Surrogate-model predictions

Calculations on V2B3 (010) (Cmcm) deposited on CuSe2 (001) (Pnnm) with ML-r2SCAN+rVV10 yield a work of separation W_sep of 3.2 J m-2.